Rough figures, taken from calculations and perturbed at random.

For the segregation energy (from the interior of In0.5Ga0.5P) for the In0.5Al0.5P/In0.5Ga0.5P(001) heterojunction with an interfacial Se_P defect (1.55 × 10¹⁴ atoms per square centimeter), the approximate DFT-r2SCAN value is 0.00 eV.
Note that the approximate DFT-r2SCAN segregation energy (from the interior of Ge) for Zn in place of Ge or Si at the interface of Ge on Si(110) (0.8×10¹⁴ per cm²) is about 0.04 eV.
Approximate DFT-HSE06 binding energy (positive if they attract) (Fermi level at mid-gap) for a Sc–Ti defect pair (Sc_Si–Ti_Si) in 4H-silicon carbide (P63mc, no. 186): about 0.03 eV.
The approximate DFT-r2SCAN result for the unrelaxed work of separation of a crystalline V3MoN4 gate electrode on a-Al2O3, with 2 O/nm² at the interface (remark: a learned potential made the glass) is 1.60 J/m².
For a B–F defect pair (B_Si–F_O) in hafnium silicate (HfSiO4) (I41/amd, no. 141) (remark: the host may rearrange around F_O(-1)), approximate PBE0 gives the binding energy (positive if they attract) (B_Si(-1) + F_O(-1) → B_Si–F_O(-2)) as -0.4 eV.
For B in place of Ge or Si at the interface of Ge on Si(111) (1.95×10¹⁴ per cm²), approximate DFT-r2SCAN gives the segregation energy (from the interior of Ge) as about 0.2 eV.
For Fe in Pt at 650 K, the segregation energy at the deepest site expected from approximate DFT-r2SCAN is -0.1 eV.
For a system consisting of As in place of N at the interface of AlN on GaN(0001) (2.85×10¹⁴ per cm²), the approximate DFT-HSE06 segregation energy (from the interior of AlN) is about -1.41 eV.
For the InxAl1−xAs (x = 0.5625)/Al0.375Ga0.625As0.3125Sb0.6875 heterojunction, strained to InP (001), the electron barrier from the first layer into the second expected from approximate HSE06 + spin-orbit coupling is 0.51 eV.
If approximate HSE06 + spin-orbit coupling is used for AlN/In0.125Al0.5Ga0.375N on AlN(0001), the resulting electron barrier from the first layer into the second is -1.5 eV.
What does approximate PBE0 give for the binding energy (positive if they attract) (N_O(-1) + v_O(0) → N_O–v_O(-1)) of N on O's site next to a vacancy of O in α-Al2O3 (R-3c)? 0.4 eV.
In this work, the metastable transition level below conduction band (+4/+3) for a Be–C defect pair (Be_Ga–C_O) in monoclinic gallium oxide at the approximate DFT-HSE06 level is 3.0 eV.
Result for Hf on Al's site next to N on O's site in alpha-Al2O3 (R-3c), approximate DFT-r2SCAN level, metastable transition level above valence band (+3/+2): about -0.64 eV.
The table lists the approximate DFT-HSE06 metastable transition level below conduction band (-2/-3) for P on Si's site next to interstitial O in beta-Si3N4 (P63/m) (remark: the host may rearrange around P_Si–O_i(-3)) as 2.2 eV.
With exchange and correlation described by approximate DFT-r2SCAN, the lowest energy found relative to the nearest pair (charge -2, 5.91 Å apart) for a Cd–Cd defect pair (Cd_In–Cd_In) in ZB indium phosphide is -0.1 eV.
According to approximate DFT-r2SCAN, the lowest energy found relative to the nearest pair (charge +1, 5.45 Å apart) for a Sb–Sn defect pair (Sb_Si–Sn_Si) in diamond cubic silicon equals 0.0 eV.
In approximate DFT-HSE06, the top of the highest hop in which the guest moves associated with Cl migration by the vacancy mechanism in LiTaO3 (R3c, rhombohedral, on O's site, paired with a vacancy of O, charge +3) (remark: The guest and the vacancy have formal charges of one sign, so they may repel, and be kept together only by the definition) is 0.52 eV.
